Estimates for ideal, clean interfaces

| formula | functional | remark | work of separation per unit area [J m⁻²] |
|---|---|---|---|
| monoclinic MgWO₄(010)/trigonal CaSb₂O₆(112̄0) junction | ML-predicted r2SCAN+rVV10 | - | 1.4 |
| Pm-3m RuAl(111) on Fm-3m Cs2PtCl6(111) | ML-predicted r2SCAN+rVV10 | this method failed a lab check: work of separation | 1.1 |